Surrogate-model predictions

Within ML-estimated r2SCAN+rVV10, a film of tetragonal Zr<sub>2</sub>Ni(110) on cubic LaB<sub>6</sub>(111) is found to have a separation work of 2.99 J/m².
Within ML-estimated r2SCAN+rVV10, P-3m1 Ti2O(10-10) on Cm AlGa3N4(010) [wurtzite (11-20)] (remark: this method failed a lab check: work of separation) is found to have a separation work of 3.48 J/m².
F-43m CdSe(100) on I4/mcm KN3(001) was studied in ML-estimated r2SCAN+rVV10, where its separation work equals 0.43 J/m².
Within ML-estimated r2SCAN+rVV10, a film of Cu3Au-type PaIr<sub>3</sub>(100) on L10 MnPt(001) is found to have a separation work of 6.27 J/m².
Within ML-estimated r2SCAN+rVV10, Pm-3m AuZn(100) on I-4 BPO4(100) (remark: this method failed a lab check: work of separation) is found to have a separation work of 0.46 J/m².
Within ML-estimated r2SCAN+rVV10, Pm-3m BaNbO3(100) on P-3m1 ZrTe2(0001) is found to have a separation work of 1.14 J/m².
P-6m2 WC(10-10) on P21/c XeF4(10-2) was studied in ML-estimated r2SCAN+rVV10 (remark: this method failed a lab check: work of separation), where its separation work equals 0.93 J/m².
a film of tetragonal Co<sub>2</sub>B(110) on CrB-type NiB(010) was studied in ML-estimated r2SCAN+rVV10, where its separation work equals 4.2 J/m².
a film of cubic ScPd<sub>3</sub>(110) on tetragonal Ta<sub>2</sub>B(001) was studied in ML-estimated r2SCAN+rVV10, where its separation work equals 4.43 J/m².
Fm-3m Al(110) on P63/m Nb3S4(11-20) was studied in ML-estimated r2SCAN+rVV10, where its separation work equals 1.16 J/m².
Within ML-estimated r2SCAN+rVV10, a film of cubic ScPt<sub>3</sub>(111) on monoclinic ScAl<sub>3</sub>N<sub>4</sub>(010) [wurtzite (11-20)] (remark: this method failed a lab check: work of separation) is found to have a separation work of 2.3 J/m².
Within ML-estimated r2SCAN+rVV10, Cmcm ZrGe2(010) on Fm-3m CaF2(111) (remark: this method failed a lab check: work of separation) is found to have a separation work of 0.64 J/m².
Within ML-estimated r2SCAN+rVV10, a film of orthorhombic CuTe(001) on cubic V<sub>3</sub>Ge(111) is found to have a separation work of 2.32 J/m².
Within ML-estimated r2SCAN+rVV10, P6/mmm ThIr5(11-21) on I4/mcm V5Si3(101) is found to have a separation work of 5.82 J/m².
Pm-3m FeCo(110) on P63/mmc AgCoO2(10-10) was studied in ML-estimated r2SCAN+rVV10 (remark: this method failed a lab check: work of separation), where its separation work equals 2.37 J/m².
a film of tetragonal Cu<sub>2</sub>WS<sub>4</sub>(001) on cubic YN(100) was studied in ML-estimated r2SCAN+rVV10, where its separation work equals 0.51 J/m².